Hf$_2$WO$_7$(2 0 1) (space group P4/nmm, #129) (from the bulk band edges) was studied in ML-DFT (r2SCAN), where its ionization potential (IP) equals 7.36 eV.

Within ML-hybrid DFT (HSE06), Cu$_3$B$_3$AsO$_{10}$(1 1 2) (space group I$\bar{4}$2d, #122) (from the bulk band edges) is found to have an ionization potential (IP) of 8.42 eV.

HeB$_{12}$(01$\bar{1}$5) (space group R$\bar{3}$m, #166) (from the bulk band edges) was studied in ML-hybrid DFT (HSE06), where its ionization potential (IP) equals 5.73 eV.

Within ML-r2SCAN+rVV10, Ta$_3$CdTeI$_9$(10$\bar{1}$0) (space group P6$_3$mc, #186) (from the bulk band edges) is found to have an ionization potential (IP) of 5.08 eV.

Within ML-hybrid DFT (HSE06), Y$_4$HfO$_8$(0 0 1) (space group Pnma, #62) (from the bulk band edges) is found to have an ionization potential (IP) of 6.95 eV.

Sr$_2$BN$_2$I(2 1 0) (space group P2$_1$/m, #11) (from the bulk band edges) was studied in ML-DFT (r2SCAN), where its ionization potential (IP) equals 4.47 eV.

Within ML-DFT (r2SCAN), Zn$_2$Ta$_2$O$_7$(0 1 0) (space group Cmc2$_1$, #36) (from the bulk band edges) is found to have an ionization potential (IP) of 7.23 eV.

Within ML-DFT (r2SCAN), La$_4$Ta$_2$O$_{11}$(1 0 1) (space group P$\bar{1}$, #2) (from the bulk band edges) is found to have an ionization potential (IP) of 6.08 eV.

BaGd$_2$ZnO$_5$(1 0 1) (space group Pnma, #62) (from the bulk band edges) was studied in ML-DFT (r2SCAN), where its ionization potential (IP) equals 4.43 eV.

Fe$_{15}$NiP$_{64}$(1 0 $\bar{1}$) (space group C2, #5) (from the bulk band edges) was studied in ML-hybrid DFT (HSE06), where its ionization potential (IP) equals 5.75 eV.

Within ML-DFT (r2SCAN), Sc$_7$WB$_{24}$O$_{48}$(1 0 0) (space group P1, #1) (from the bulk band edges) is found to have an ionization potential (IP) of 4.96 eV.

TlNbO$_2$F$_2$(0 1 0) (space group Ccc2, #37) (from the bulk band edges) was studied in ML-DFT (r2SCAN), where its ionization potential (IP) equals 6.22 eV.

Within ML-r2SCAN+U, GaMoO$_3$(10$\bar{1}$4) (space group R$\bar{3}$, #148) (from the bulk band edges) is found to have an ionization potential (IP) of 6.21 eV.

Within ML-DFT (r2SCAN), KMgP(0 0 1) (space group P4/nmm, #129) (from the bulk band edges) is found to have an ionization potential (IP) of 1.97 eV.

Within ML-hybrid DFT (HSE06), Na$_8$TiP$_4$(1 0 0) (space group Fd$\bar{3}$m, #227) (from the bulk band edges) is found to have an ionization potential (IP) of 3.28 eV.

BiSb$_3$N$_6$(0 0 1) (space group P2$_1$/m, #11) (from the bulk band edges) was studied in ML-hybrid DFT (HSE06), where its ionization potential (IP) equals 5.43 eV.

Ba$_3$Sc$_2$WO$_9$(0001) (space group P6$_3$/mmc, #194) (from the bulk band edges) was studied in ML-hybrid DFT (HSE06), where its ionization potential (IP) equals 4.54 eV.

Within ML-DFT (r2SCAN), the (021) surface of Rb2C2O4 (space group Pbam) (from the bulk band edges) is found to have an ionization potential (IP) of 5.39 eV.

The (011) surface of Gd3NpO7 (space group C2221) (from the bulk band edges) was studied in ML-DFT (r2SCAN), where its ionization potential (IP) equals 5.21 eV.

Within ML-r2SCAN+U, K$_2$HfO$_3$(0 1 0) (space group Cmcm, #63) (from the bulk band edges) is found to have an ionization potential (IP) of 3.88 eV.

The (110) surface of Sr12Ca3V2Cu2O22 (space group C2/m) (from the bulk band edges) was studied in ML-DFT (r2SCAN), where its ionization potential (IP) equals 3.22 eV.

Within ML-hybrid DFT (HSE06), the (100) surface of Ba4Hf3O10 (space group I4/mmm) (from the bulk band edges) is found to have an ionization potential (IP) of 5.32 eV.

Within ML-hybrid DFT (HSE06), the (001) surface of MgTa2N4 (space group Cmcm) (from the bulk band edges) is found to have an ionization potential (IP) of 6.53 eV.

The (001) surface of Sr2O(SO4) (space group C2/m) (from the bulk band edges) was studied in ML-DFT (r2SCAN), where its ionization potential (IP) equals 5.65 eV.

Within ML-r2SCAN+rVV10, the (010) surface of Na3DyAs2S8 (space group P-1) (from the bulk band edges) (remark: 4f levels left out) is found to have an ionization potential (IP) of 5.48 eV.

Ra$_4$ZrRu$_3$O$_{12}$(0001) (space group R$\bar{3}$m, #166) (from the bulk band edges) was studied in ML-DFT (r2SCAN), where its ionization potential (IP) equals 3.00 eV.

Within ML-DFT (r2SCAN), the (110) surface of Sc2RuSn (space group F-43m) (from the bulk band edges) is found to have an ionization potential (IP) of 3.80 eV.

Ca$_3$Sb$_2$O$_6$(1 $\bar{1}$ 0) (space group P$\bar{1}$, #2) (from the bulk band edges) was studied in ML-hybrid DFT (HSE06), where its ionization potential (IP) equals 5.27 eV.

Within ML-r2SCAN+rVV10, the (01-12) surface of Cs3Sc2Cl9 (space group R-3c) (from the bulk band edges) is found to have an ionization potential (IP) of 7.35 eV.

Within ML-r2SCAN+U, SrP$_3$O$_7$(2 1 0) (space group Pnma, #62) (from the bulk band edges) is found to have an ionization potential (IP) of 7.02 eV.

Within ML-hybrid DFT (HSE06), NaRhSi$_2$O$_6$(3 1 $\bar{1}$) (space group C2/c, #15) (from the bulk band edges) is found to have an ionization potential (IP) of 7.32 eV.

MgMnIrO$_6$(0001) (space group P312, #149) (from the bulk band edges) was studied in ML-hybrid DFT (HSE06), where its ionization potential (IP) equals 8.21 eV.